compound  space group  case  functional  migration barrier E_m [eV]
ordered ZnTe0.5S0.5  P-4m2  zinc vacancy diffusion, ion charge: 2, path: the easiest  ML-HSE06 on a learned potential's paths  0.97